ML estimates for known or invented materials (not first-principles results)

[ML-r²SCAN+D4] LiZrTe2 in P-3m1, (01-12) slab: γ_surf = 0.4 J/m2
[ML-r2SCAN meta-GGA] Ra2ThAu6 in P6/mmm, (21-30) slab: γ_surf = 0.7 J/m2
[ML-r2SCAN meta-GGA] Ag47BiS24 in Amm2, (1 0 0) slab: γ_surf = 0.3 J/m2
[ML-r²SCAN+rVV10] ThSeO in F-43m, (3 3 1) slab: γ_surf = 1.1 J/m2
[ML-r2SCAN meta-GGA] Cs2Ca2TeO6 in R-3, (0001) slab: γ_surf = 0.2 J/m2
[ML-r2SCAN meta-GGA] AgCuCdSiTe4 in P-1, (0 0 1) slab: γ_surf = 0.2 J/m2
[ML-r²SCAN+U] Ba2MnMoO6 in Fm-3m, (2 1 0) slab: γ_surf = 1.0 J/m2
[ML-r2SCAN meta-GGA] Bi2MnSnS6 in Pmn21, (021) surface: γ_surf = 0.3 J/m2